# Neural-network predictions

Task: estimate the ML-r²SCAN result for Y₂Pt₄AgAl₃ (space group P4̄m2).
Answer: modulus of rigidity 28 GPa

Q: What does ML-r²SCAN give for Sr3Hf3NbIn3Se2S9 (space group P3m1)?
A: The modulus of rigidity is 26 GPa.

Q: What does ML-r2SCAN+rVV10 give for Ra₃TeS₂ (space group C2/c)?
A: The modulus of rigidity is 20 GPa.

Q: What does ML-r²SCAN give for RbAsO₂(IO₃)₂ (space group P1̄)?
A: The modulus of rigidity is 14 GPa.

Q: What does ML-r²SCAN give for aluminum oxyhydroxide (space group R3m)?
A: The modulus of rigidity is 76 GPa.

Task: estimate the ML-r²SCAN result for Sr₃BeH₂Te₃ (space group P4/mmm).
Answer: modulus of rigidity 25 GPa

Task: estimate the ML-r²SCAN result for Ta₃Cu₃AgSnPd₁₆ (space group P1).
Answer: modulus of rigidity 67 GPa

Q: What does ML-r2SCAN+rVV10 give for Cs2Ge2S5 (space group C2/c)?
A: The modulus of rigidity is 6 GPa.

Q: What does ML-r²SCAN give for La₂OCl₄ (space group P2₁/m)?
A: The modulus of rigidity is 18 GPa.

Task: estimate the ML-r²SCAN result for La₂RhCu₂ (space group Cmcm).
Answer: modulus of rigidity 16 GPa

Q: What does ML-r²SCAN give for CaRhPd2B (space group P4/mmm)?
A: The modulus of rigidity is 59 GPa.

Task: estimate the ML-r²SCAN result for YHf₂N₃ (space group I4/mmm).
Answer: modulus of rigidity 168 GPa

Q: What does ML-PBEsol give for V₃In₂₁SiGe₁₀Se₃ (space group P2/m)?
A: The modulus of rigidity is 26 GPa.

Q: What does ML-r²SCAN give for KTi₉Mo₃C₈O₆ (space group P4̄m2)?
A: The modulus of rigidity is 74 GPa.

Q: What does ML-r2SCAN+rVV10 give for CsAsS3 (space group P-1)?
A: The modulus of rigidity is 6 GPa.

Q: What does ML-r²SCAN give for Si₂SnO₅ (space group P2₁/m)?
A: The modulus of rigidity is 27 GPa.